# Estimates from a network trained on simulations (not simulated directly)

[ML-DFT (r2SCAN)] tetragonal MnCoCaSi₂ [I4̄m2, tetragonal]: fraction of incident sunlight absorbed by an opaque specimen = 50.8 %